# Output of a DFT surrogate for real and hypothetical materials (not first-principles results)

When CrTiF5 (space group C2/m) is calculated with ML-r2SCAN+U, the conduction-band effective mass is 6 m0.

We ran ML-DFT-r2SCAN on K4PbPu3O12 (space group Im-3m) and found that its conduction-band effective mass is 2.7 m0.

When Sr4As2O (space group P2_1/m) is calculated with ML-r2SCAN+rVV10, the conduction-band effective mass is 0.23 m0.

When Al23Ge6RuO48 (space group Pm) is calculated with ML-DFT-r2SCAN, the conduction-band effective mass is 14 m0.

We ran ML-r2SCAN+rVV10 on MgGeS3 (space group C2/m) and found that its conduction-band effective mass is 0.5 m0.

When SnMo4Se8 (space group F-43m) is calculated with ML-DFT-r2SCAN, the conduction-band effective mass is 1.4 m0.

We ran ML-DFT-r2SCAN on FrClF4 (space group C2/c) and found that its conduction-band effective mass is 5 m0.

When K6Na5Mn11Ge2F46 (space group P-1) is calculated with ML-r2SCAN+U, the conduction-band effective mass is 9 m0.

When GdSc15O24 (space group P1) is calculated with ML-HSE06 with spin-orbit coupling where it matters, over all directions, the conduction-band effective mass is 2.1 m0.

We ran ML-DFT-r2SCAN on CsPbBi (space group Pnma) and found that its conduction-band effective mass is 0.6 m0.

We ran ML-DFT-r2SCAN on Lu4Tl2Pb3F24 (space group C2/c) and found that its conduction-band effective mass is 1.9 m0.

When Rb2Pt3PdSe6 (space group Fmmm) is calculated with ML-r2SCAN+rVV10, the conduction-band effective mass is 0.7 m0.

When Ba3CaGe2 (space group P2_1/m) is calculated with ML-DFT-r2SCAN, the conduction-band effective mass is 0.3 m0.

We ran ML-r2SCAN+U+rVV10 on Cs3VCl7 (space group P4/mbm) and found that its conduction-band effective mass is 7 m0.

We ran ML-DFT-r2SCAN on Ba2SiO(AsO4)2 (space group Cc) and found that its conduction-band effective mass is 0.5 m0.

When ZnCl2 (space group P4_2/mnm) is calculated with ML-DFT-r2SCAN, the conduction-band effective mass is 0.4 m0.

We ran ML-r2SCAN+U+rVV10 on Ca2CrO4 (space group Pbca) and found that its conduction-band effective mass is 12 m0.

We ran ML-r2SCAN+rVV10 on Ba6BeGe2Sb6 (space group C2/m) and found that its conduction-band effective mass is 0.6 m0.

We ran ML-r2SCAN+rVV10 on SrYAgSe3 (space group Cmcm) and found that its conduction-band effective mass is 0.7 m0.

We ran ML-r2SCAN+rVV10 on C4H8CdO6 (space group P2_1/c) and found that its conduction-band effective mass is 3 m0.

When SrHf(PO4)2 (space group C2/m) is calculated with ML-DFT-r2SCAN, the conduction-band effective mass is 1.5 m0.

We ran ML-r2SCAN+rVV10 on C12H14N2O (space group P-1) and found that its conduction-band effective mass is 5 m0.

We ran ML-r2SCAN, without spin-orbit coupling, over all directions on AlZn2CuGeS6 (space group P2_1) and found that its conduction-band effective mass is 0.4 m0.

We ran ML-r2SCAN+rVV10 on BaCu2GeTe3S (space group P1) and found that its conduction-band effective mass is 0.5 m0.

When Ba2SrCaS4 (space group Imma) is calculated with ML-r2SCAN+rVV10, the conduction-band effective mass is 0.5 m0.

We ran ML-DFT-r2SCAN on V12SeO33 (space group C2) and found that its conduction-band effective mass is 3 m0.

We ran ML-r2SCAN+U on MnNb4O12 (space group P1) and found that its conduction-band effective mass is 5 m0.

When Na2Pb3I8 (space group C2/m) is calculated with ML-r2SCAN+rVV10, the conduction-band effective mass is 0.5 m0.

We ran ML-r2SCAN+rVV10 on LiAgSbF5 (space group C2/c) and found that its conduction-band effective mass is 1.4 m0.

We ran ML-r2SCAN+rVV10 on Na2ZnBr4 (space group Pnma) and found that its conduction-band effective mass is 0.4 m0.

When Li3CrO(OH)4·2H2O (space group P-1) is calculated with ML-r2SCAN+rVV10, the conduction-band effective mass is 8 m0.

When MgSnBr4 (space group C2/m) is calculated with ML-r2SCAN+U+rVV10, the conduction-band effective mass is 0.5 m0.